Rough figures, taken from calculations and perturbed at random

At the approximate HSE06 level, the Li_Ga-Si_Ga complex in monoclinic Ga2O3 shows a transition level above valence band (+1/0) of 1.35 eV.
According to approximate HSE06, substitutional Ge on the Si sublattice paired with Sn substituting for Si in alpha-quartz SiO2 in P3221 has a neutral-state association energy of -0.13 eV.
According to approximate HSE06, Sc on Hf's site next to W on Hf's site in monoclinic HfO2 in P21/c has a stabilization energy of the pair in Sc_Hf(-1) + W_Hf(+2) → Sc_Hf–W_Hf(+1) of 0.3 eV.
According to approximate r2SCAN, interstitial Pt diffusion in Al2O3 in C2/m (θ-phase, charge +2) has a diffusion barrier (along [0 1 0]) of 1.13 eV.
According to approximate HSE06, the nearest-neighbour configuration of one Si atom in place of a host La atom and the Ge_La substitutional defect in A-La2O3 has a binding energy (attraction positive) for Ge_La(+1) + Si_La(+1) → Ge_La–Si_La(+2) of -0.69 eV.
At the approximate HSE06 level, the interstitial Au atom carrying total charge +3 in monoclinic ZrO2 shows a migration barrier (within the (1 0 0) plane) of 3.69 eV.
At the approximate HSE06 level, the 1NN complex of substitutional Pt on the Si site with the Si_i defect in silicon (remark: Pt_Si–Si_i(0) has rearranged away from the named sites) shows a complex binding energy, Pt_Si(0) + Si_i(0) → Pt_Si–Si_i(0) of 3.39 eV.
At the approximate HSE06 level, the nearest-neighbour pair of the V_As defect and C substituting for As in zinc-blende GaAs shows a charge transition level (0/-2) below the conduction band minimum of 0.21 eV.
At the approximate HSE06 level, the nearest-neighbour configuration of Ge substituting for Si and the Si vacancy in 4H-SiC (remark: Ge_Si–v_Si(0) can rearrange into a lower defect; Ge_Si–v_Si can rearrange into a lower defect; v_Si can rearrange into a lower defect) shows a charge-neutral pair binding energy of 0.19 eV.
At the approximate HSE06 level, He migration by the interstitial mechanism in ZnO in P63mc (wurtzite, charge 0) shows a diffusion barrier (along [0 0 1]) of 0.71 eV.
According to approximate HSE06, Ge atom at an interstitial site carrying total charge +2 in SnO (tetragonal) has a kinetic barrier to long-range diffusion (within the (0 0 1) plane) of 0.91 eV.
At the approximate HSE06 level, the La_Hf-Y_Hf complex in HfZrO4 in Pc (an ordered alloy) (remark: the host may rearrange around La_Hf–Y_Hf(+1)) shows a thermodynamic +1/0 level above the valence band of 0.97 eV.
According to approximate HSE06, Be on Al's site next to Zn on Al's site in wurtzite AlN has a -1/-2 charge-state transition energy above the VBM of 1.39 eV.
According to approximate r2SCAN, C in interstitial configuration with charge 0 in MgO in Fm-3m (rock-salt, unpaired electrons: 2) has an energy barrier for diffusion (excluding formation) (in all three dimensions) of 3 eV.
At the approximate HSE06 level, Si on N's site next to Si on N's site in beta-Si3N4 in P63/m shows a binding energy (positive if they attract) (Fermi level at the valence band's top) of -0.24 eV.
At the approximate HSE06 level, one Cd atom in place of a host Ga atom with the Cd_Ga substitutional defect as its nearest neighbour in zinc-blende GaP in F-43m shows a ε(-1/-2) − E_V of 0.43 eV.
At the approximate HSE06 level, Al on Ge's site next to N on O's site in α-quartz GeO2 in P3121 shows a (+1/0) level measured from the valence band maximum of 1.83 eV.
According to approximate HSE06, a nearest-neighbor pair of a vacant Cd site and Na substituting for Cd in zinc-blende CdTe has a binding energy for Na_Cd(-1) + v_Cd(0) → Na_Cd–v_Cd(-1) of 0.51 eV.
At the approximate HSE06 level, Sb occupying one Sn site and a single N atom replacing O on neighbouring sites in cassiterite (SnO2) shows a +1/0 ionization level above the VBM of 2.02 eV.
At the approximate r2SCAN level, the 0 state of mobile interstitial Sn in rhombohedral LaAlO3 (remark: r2SCAN's barrier changed by -0.60 eV from the smaller supercell to the larger, so it may not be converged in the cell's size) shows a migration enthalpy (in all three dimensions) of 1.47 eV.
At the approximate HSE06 level, substitutional Y on the Ca site with the F vacancy as its nearest neighbour in fluorite CaF2 (remark: at or just beyond a band edge in HSE06) shows a ε(-1/-2) referenced to the valence band edge of 9.59 eV.
According to approximate r2SCAN, F migration by the interstitial mechanism in Mo in Im-3m (bcc) has a migration barrier (in all three dimensions) of 0.07 eV.
At the approximate HSE06 level, a single Si atom replacing In adjacent to substitutional Mg on the In site in bixbyite In2O3 shows a charge-conserving binding energy for Mg_In(0) + Si_In(+1) → Mg_In–Si_In(+1) of 0.76 eV.
According to approximate HSE06, the nearest-neighbour configuration of the Mg-on-B substitution and the N-on-B substitution in h-BN has a transition level above valence band (+1/0) of 2.35 eV.